According to ML-r2SCAN+rVV10 and r2SCAN, SnBa2Se3F2 (Pnma) has a wavenumber ν̃ of the most intense IR line of 216 1/cm.
At the ML-r2SCAN+rVV10 and HSE06 level, GdTeI (Pmmn) shows a wavenumber ν̃ of the most intense IR line of 122 1/cm.
At the ML-DFT-r2SCAN level, bismuth yttrium vanadium oxide (BiY3V4O16) (C222) shows a wavenumber ν̃ of the most intense IR line of 768 1/cm.
At the ML-DFT-r2SCAN level, gallium aluminum arsenide (Ga7AlAs8) (F-43m) shows a wavenumber ν̃ of the most intense IR line of 317 1/cm.
According to ML-r2SCAN+rVV10 and r2SCAN, Ag3Ga8Tl3Th3Se18 (Cc) has a wavenumber ν̃ of the most intense IR line of 200 1/cm.
According to ML-r2SCAN+U and HSE06, zirconium niobium fluoride (ZrNbF6) (Fm-3m) has a wavenumber ν̃ of the most intense IR line of 507 1/cm.
According to ML-DFT-r2SCAN, Ca3Hf2TiN6 (C2/m) has a wavenumber ν̃ of the most intense IR line of 182 1/cm.
At the ML-r2SCAN and HSE06 level, La2PdS4O12 (P21/c) shows a wavenumber ν̃ of the most intense IR line of 956 1/cm.
According to ML-r2SCAN+U and HSE06, B2MoF9 (P-3m1) has a wavenumber ν̃ of the most intense IR line of 989 1/cm.
At the ML-r2SCAN+rVV10 and r2SCAN level, LaRb3P2S8 (P21) shows a wavenumber ν̃ of the most intense IR line of 556 1/cm.
According to ML-DFT-r2SCAN, barium tantalum fluoride (BaTaF7) (P21/m) has a wavenumber ν̃ of the most intense IR line of 540 1/cm.
At the ML-r2SCAN+U and HSE06 level, manganese vanadium molybdenum oxide (Mn2VMoO6) (C2/m) shows a wavenumber ν̃ of the most intense IR line of 403 1/cm.
At the ML-r2SCAN+U and HSE06 level, SrGd2Bi2O7 (I4mm) shows a wavenumber ν̃ of the most intense IR line of 228 1/cm.
At the ML-DFT-r2SCAN level, calcium scandium oxide (CaSc2O4) (Pnma) shows a wavenumber ν̃ of the most intense IR line of 310 1/cm.
According to ML-DFT-r2SCAN, NaCdZn2B2O6F (P-31c) has a wavenumber ν̃ of the most intense IR line of 1275 1/cm.
At the ML-DFT-r2SCAN level, NaMnO4 (C2/m) shows a wavenumber ν̃ of the most intense IR line of 863 1/cm.